Surrogate-model predictions

{"formula": "I4/mmm Pt2Si(100) on P4/nmm BiOCl(001)", "xc": "estimated r2SCAN+rVV10", "remark": "this method failed a lab check: work of separation", "work of separation per unit area [J/m2]": 0.43}